According to an ML model of a dielectric-dependent hybrid + SOC, the junction between SrTixGe1−xO3 (x = 0.75) and BiScO3, coherently strained to (001)-oriented PrScO3 (remark: this method failed a lab check) has a valence-band offset (first layer minus the second layer) of -0.52 eV. According to an ML model of a dielectric-dependent hybrid + SOC, the junction between β-Al0.75In0.5Sc0.75O3 and β-(AlxIn1−x)2O3 (x = 0.75), coherently strained to (001)-oriented β-Ga2O3 (remark: this method failed a lab check) has a valence-band offset (first layer minus the second layer) of 0.22 eV. According to an ML model of a dielectric-dependent hybrid + SOC, the junction between β-AlGaO3 and β-(AlxIn1−x)2O3 (x = 0.75), coherently strained to (010)-oriented β-AlIn0.5Ga0.5O3 (remark: this method failed a lab check) has a valence-band offset (first layer minus the second layer) of 0.27 eV. At the ML model of a dielectric-dependent hybrid + SOC level, β-Al0.5In0.5GaO3/β-Al0.5Ga1.5O3 on β-AlGaO3(001) (remark: this method failed a lab check) shows a valence-band offset (first layer minus the second layer) of 0.31 eV.